# Learned estimates of DFT results for real and hypothetical materials (not first-principles results)

Calculations on the Cu(100)/HfRu(100) interface, lattice match 3 with ML-r²SCAN+rVV10 (remark: this method failed a lab check) yield a work of separation W_sep of 3.70 J/m².
With ML-r2SCAN, we obtain for a dilute Al impurity in hexagonal gold (space group P6_3/mmc) an enthalpy of solution from the pure element of -0.83 eV.
With an ML model of a dielectric-dependent hybrid+SOC, we obtain for the NaNbO3/CaSnO3 heterojunction, (001) orientation, at the in-plane lattice constant of LaGaO3 (remark: this method failed a lab check) a conduction band step from the first layer to the second layer of 1.13 eV.
With ML-r2SCAN, we obtain for the (100) facet of orthorhombic La3 Mg4 Pt4 (space group Cmcm) an electron work function of 3.23 eV.
Calculations on MoMnAs (space group F-43m) with ML-r2SCAN yield a ħω_p of 2.25 eV.
Calculations on the interface between crystalline Ti3TaC4 and SiO2 with ML-r2SCAN (remark: a learned potential made the glass) yield a work of separation W_sep without relaxation of 0.73 J/m².
Calculations on a-Si17Sb19Se51Te13 with ML-r²SCAN+D3 (remark: a learned potential made the glass) yield a predicted bandgap without tail states of 1.75 eV.
Calculations on a-Sb61S39 with ML-r²SCAN with HSE06's shift (remark: a learned potential made the glass; this method failed a lab check) yield a predicted Tauc gap of 0.60 eV.
Calculations on a neutral vacant oxygen site (VO) in monoclinic Ni1 O5 P1 Sb1 (space group P2_1/c) (O-rich chemical potentials) with ML-r2SCAN yield a ΔEf of 4.22 eV.
Calculations on the interface between Os(0001) and rock salt-type TaC(110) with ML-r²SCAN+rVV10 (remark: this method failed a lab check) yield a work of separation W_sep of 5.26 J/m².
Calculations on the (11-20) surface of Y8Sc18GaN27 (space group P3m1) with ML-r2SCAN yield a surface formation energy of 2.03 J/m².
Calculations on the 1L WSi2N4/Pd(110) interface with ML-r²SCAN+rVV10 with HSE06 band edges (remark: this method failed a lab check) yield an electron barrier height of 1.00 eV.
Calculations on STiO3 (space group C2/c) with ML-HSE06 yield a high-frequency relative permittivity of 4.32.
With ML-r²SCAN+rVV10 with HSE06 band edges, we obtain for the interface between Zn(0001) and Sr-ended orthorhombic perovskite-type SrSnO3(010) an electron barrier height of 0.42 eV.
With ML-r2SCAN, we obtain for HfTa(AsO4)3 (space group R3c) an average electron effective mass of 2.25 m_e.
With ML-r²SCAN+rVV10, we obtain for tetragonal Ca3 Co2 Pd1 Sn3 (space group P-42_1m) a G of 33.4 GPa.